Approximate values: calculated results with some random noise added.

At the approximate r²SCAN level, the site energy when replacing germanium in the interior of Si0.5Ge0.5, with the main interface site taken as zero for substitutional Ga on Ge or Si sites at the Si0.5Ge0.5/Si(111) interface (at a coverage of 1.95 × 10¹⁴ atoms cm⁻²) (remark: the alloy is an ordered stand-in) is about -0.1 eV.
Approximate r²SCAN+rVV10 puts the work of separation without relaxation for monolayer SnO on Au(111) at about 0.79 J/m².
Approximate HSE pairing energy (positive = bound) for neutral defects for the complex formed by H at an interstitial site and La at the Zr position in ordered Hf0.5Zr0.5O2 (Pc, compositionally ordered alloy): 4.6 eV.
The approximate r²SCAN E_seg per defect for a Σ3(111) grain boundary in Mo with S in hole 1 is about -2.64 eV.
When the orthorhombic GdScO3(100)/cubic Cu3NbS4(110) interface is treated with approximate r²SCAN+rVV10, the work of separation per unit area is about 0.5 J/m².
As for substitutional Bi on Ge or Si sites at the Si0.5Ge0.5/Si(110) interface (at a coverage of 1.19 × 10¹⁴ atoms cm⁻²) (remark: the alloy is an ordered stand-in), the energy at the substitutional site in the second Si atomic layer relative to the main interface site with approximate r²SCAN comes out at 0.02 eV.
For the complex formed by In at the Ga position and F at the N position in hexagonal GaN, the metastable transition level ε(+1/+2) measured down from the CBM expected from approximate HSE is 0.41 eV.
Within the approximate r²SCAN approximation, the ΔG_seg (bulk → GB) for N in the Al matrix (T = 700 K) takes the value about -0.30 eV.
With exchange and correlation described by approximate r²SCAN (Ansatz, unrelaxed, cells: 2), the segregation energy with respect to a bulk site for P for Si in plane 5 (site 8, with 4 Si as neighbours) at a contact of amorphous Ti0.50Si0.50 on Si, wide sample 1 is -0.20 eV.
Q: What is the approximate r²SCAN segregation energy from bulk In0.25Ga0.75N for Be in place of Ga or In at the interface of In0.25Ga0.75N on GaN(0001) (2.85×10¹⁴ per cm²)? A: 0.16 eV.
Next is the complex formed by Y at the Ti position and N at the O position in anatase TiO2 (I41/amd) (remark: N_O–Y_Ti(+4) has rearranged away from the named sites; N_O–Y_Ti(+4) may not be converged; the host may rearrange around N_O–Y_Ti(+4)), where approximate HSE puts the metastable transition level ε(+4/+5) measured down from the CBM at 3.07 eV.
With approximate r²SCAN, the segregation energy from bulk In0.5Ga0.5P for interfacial P-site As in the In0.5Al0.5P/In0.5Ga0.5P(001) heterostructure (at a coverage of 0.78 × 10¹⁴ atoms cm⁻²) is 0.02 eV.
Property: pairing energy (positive = bound) for neutral defects; system: the complex formed by Te at the Sb position and Be at the Ga position in zinc-blende GaSb; approximate HSE value: 1.2 eV.
